Please note that all values here are machine-learned estimates of the indicated method's results, not actual calculations or measurements. Some random noise has been added.

Turning to a layer of Bi (0001) on a substrate of V-terminated VB2 (0001) with chlorine at a coverage of 1.57 ML sandwiched between them (remark: this method has passed no lab check, and failed one on pairs that react), the ML-r²SCAN+rVV10 work of separation after relaxation amounts to about 0.4 J m-2.
Method: ML-r2SCAN; property: relaxed separation work (lower of the values for leaving the impurity on the film or on the substrate); structure: an overlayer of Pb (111) on Al-terminated Ti2AlC (0001) with 12.4 sulfur atoms per square nanometre at the buried interface (remark: not checked against measurements); value: about 0.32 J m-2.
For the relaxed separation work for Re (0001)/WO3 (010) with 1.2e15 carbon atoms per square centimetre between film and substrate (remark: this method failed a lab check: a work of adhesion's change between two substrates), the ML-r²SCAN+rVV10 value is 0.6 J m-2.
The relaxed work of separation obtained with ML-r²SCAN+rVV10 for a film of Ag (111) on NiGe (111) with fluorine at 12.3 atoms per nm² at the interface (remark: this method has passed no lab check, and failed one on pairs that react) is about 1.6 J m-2.
The ML-r2SCAN prediction for the work of separation of the NiAl (110)-on-YF3 (010) interface carrying oxygen at a coverage of 0.19 ML (remark: not checked against measurements) is 0.4 J m-2.
For tetragonal zirconia-type HfO2 (001) coated with Ru (0001), with nitrogen at a coverage of 0.17 ML at the boundary (remark: not checked against measurements), the relaxed work of separation (impurity left on the energetically preferred surface) at the ML-r2SCAN level of theory is 0.94 J m-2.
Turning to the Cd (0001)-on-MoSi2 (110) interface carrying 3.8e14 atoms/cm² of sulfur (remark: not checked against measurements), the ML-r2SCAN relaxed work of separation (impurity left on the energetically preferred surface) amounts to 0.4 J m-2.
Based on ML-r²SCAN+rVV10, the relaxed film-substrate work of separation for Pt (111) bonded to IrO2 (110) with sulfur at a coverage of 1/2 ML in between (remark: this method has passed no lab check, and failed one on pairs that react) is estimated at about 1.4 J m-2.
The predicted relaxed film-substrate work of separation for the Sc (0001)/Ta-terminated Ta2B (001) stack with titanium at 0.20 monolayer coverage between the layers (remark: this method has passed no lab check, and failed one on pairs that react), using ML-r²SCAN+rVV10, is 3.6 J m-2.
